Surrogate-model predictions

{"compound": "diamond", "system": "interstitial N next to interstitial N", "method": "surrogate HSE06", "binding energy for N_i(-1) + N_i(-1) → N_i–N_i(-2) [eV]": 1.15}
{"compound": "SiO2", "space_group": "P3221", "system": "+2 state of interstitial Nb atoms, α-quartz", "method": "estimated r2SCAN", "migration barrier [eV]": 0.6}
{"compound": "HfZrO4", "space_group": "Pc", "system": "Cu_Zr-Si_Zr pair, an ordered alloy", "method": "ML-predicted HSE06", "remark": "shallow levels aren't counted", "depth of the +1/0 level below the CBM [eV]": 4.85}
{"compound": "monoclinic HfO2", "system": "interstitial O beside substitutional Al on the Hf sublattice", "method": "surrogate HSE06", "binding energy of the pair in charge state +2 [eV]": 1.24}
{"compound": "wurtzite AlN", "system": "As on Al's site next to Y on Al's site", "method": "ML-HSE06", "remark": "shallow levels aren't counted", "0/-2 thermodynamic level below the CBM [eV]": 0.74}
{"compound": "3C-SiC", "system": "C vacancy next to the Zn-on-C substitution", "method": "surrogate HSE06", "energy lowering upon pairing, Zn_C(-1) + v_C(+2) → Zn_C–v_C(+1) [eV]": 2.41}
{"compound": "alpha-Al2O3", "system": "C_Al substitution next to Nb substituting for Al", "method": "ML-predicted HSE06", "binding energy for E_F pinned at the valence band's top [eV]": -0.39}
{"compound": "beta-Ga2O3", "system": "extra Cu atom between lattice sites and Li on the Ga sublattice side by side", "method": "surrogate HSE06", "remark": "shallow levels aren't counted", "0/-1 ionization level above the VBM [eV]": 3.01}